triclinic Sc₇V₉O₂₄ (P1, #1)
functional: ML-r2SCAN+U
G-modulus: 79 GPa

(0001)-oriented rhombohedral SrTa₂P₂O₉ surface (R3̄m, #166)
functional: ML-DFT (r2SCAN)
specific surface energy: 0.45 J/m²

orthorhombic IrNSe (Pca2₁, #29), evaluated at temperature T = 300 K
functional: ML-DFT (r2SCAN)
isotope-pure lattice thermal conductivity (LTC): 61 W/(m·K)

β-(Al₀.₇₅In₀.₂₅)₂O₃/β-Al₀.₅In₀.₂₅Ga₁.₂₅O₃ heterostructure on a (010) β-In₀.₂₅Ga₁.₇₅O₃ substrate
functional: an ML model of a dielectric-dependent hybrid+SOC
remark: this method failed a lab check
hole barrier from the first layer into the second layer: -0.34 eV